# A fitted model's guesses for real and hypothetical materials (not simulated directly)

* NiZnLa₂N₆ (P2₁, No. 4), neutral vacancy on the nitrogen sublattice (VN), N-rich conditions: ML-r2SCAN+U formation energy 0.3 eV
* Mg₂ScCSb (P4/mmm, No. 123), neutral vacancy on the carbon sublattice (VC), C-rich conditions: ML-r2SCAN formation energy 0.9 eV
* Ru2MnGa (Fm-3m), neutral Ru vacancy, Ru-rich: ML-r2SCAN formation energy 1.6 eV
* Sr₂LaTe₅PbAu (R3m, No. 160), neutral vacancy on the strontium sublattice (VSr), Sr-rich conditions: ML-r2SCAN+rVV10 formation energy 5.4 eV
* BeCa₂Ge₂O₇ (P4̄2₁m, No. 113), neutral vacancy on the oxygen sublattice (VO), O-rich conditions: ML-r2SCAN formation energy 3.4 eV
* Sr2PtZn7 (P-4m2), neutral Zn vacancy, Zn-rich: ML-r2SCAN+rVV10 formation energy 0.7 eV
* Gd₅Sm₂CaN₈ (I4/mmm, No. 139), neutral vacancy on the nitrogen sublattice (VN), N-rich conditions: ML-r2SCAN formation energy 0.1 eV
* HgSr2MgO4 (Pmn21), neutral Sr vacancy, Sr-rich: ML-r2SCAN formation energy 8.2 eV
* HfTeSe (P21/m), neutral Hf vacancy, Hf-rich: ML-r2SCAN+rVV10 formation energy 5.2 eV
* Co₃Mn₂ZrAs₆ (P4/nmm, No. 129), neutral vacancy on the cobalt sublattice (VCo), Co-rich conditions: ML-r2SCAN formation energy 0.4 eV
* La₆CAs₂ (P2₁/c, No. 14), neutral vacancy on the lanthanum sublattice (VLa), La-rich conditions: ML-r2SCAN formation energy 1.5 eV
* AgRhAu₂ (Fm3̄m, No. 225), neutral vacancy on the rhodium sublattice (VRh), Rh-rich conditions: ML-r2SCAN formation energy 0.2 eV
* ordered Mg₀.₂₅Hg₀.₇₅Te (I4̄2m, No. 121), neutral vacancy on the magnesium sublattice (VMg), Mg-rich conditions: ML-r2SCAN+rVV10 formation energy 3.1 eV
* AgCuTi₄ (P4/mmm, No. 123), neutral vacancy on the copper sublattice (VCu), Cu-rich conditions: ML-r2SCAN formation energy 1.3 eV
* In₃Al₂Ho₃ (P6̄2c, No. 190), neutral vacancy on the indium sublattice (VIn), In-rich conditions: ML-r2SCAN formation energy 1.8 eV
* IrNi₆Sc₃O₁₁ (R3̄m, No. 166), neutral vacancy on the nickel sublattice (VNi), Ni-rich conditions: ML-r2SCAN+U formation energy 0.4 eV